Surrogate-model predictions for possibly hypothetical materials

[ML-DFT-r2SCAN] Rh4Zn3Al in P4/mmm: formation energy = -0.7 eV per atom
[ML-DFT-r2SCAN] Pd8Ga2Sn in Immm: formation energy = -0.5 eV per atom